| Formula | Space group | System | Method | Formation enthalpy [eV] |
|---|---|---|---|---|
| BaK$_2$CuV$_2$O$_8$ | No. 2 | neutral K vacancy, in the potassium-rich limit | ML-r2SCAN | 4.3 |
| RbPrSe$_2$ | No. 166 | neutral Se vacancy, in the selenium-rich limit | ML-r2SCAN | 4.9 |
| Au$_4$NbRh$_5$ | No. 123 | neutral Nb vacancy, in the niobium-rich limit | ML-r2SCAN | 3.3 |
| Ga$_2$Se$_2$S | No. 9 | neutral S vacancy, in the sulfur-rich limit | ML-r2SCAN | 2.0 |
| Y$_6$WO$_{12}$ | No. 148 | neutral Y vacancy, in the yttrium-rich limit | ML-r2SCAN | 13.5 |
| yttrium(III) oxide | No. 206 | neutral O vacancy, in the oxygen-rich limit | ML-r2SCAN | 7.1 |
| U$_3$Ir$_2$Ga$_2$N$_3$ | No. 139 | neutral N vacancy, in the nitrogen-rich limit | ML-r2SCAN | 2.9 |
| TaCo$_4$B$_2$ | No. 65 | neutral Ta vacancy, in the tantalum-rich limit | ML-r2SCAN | 3.7 |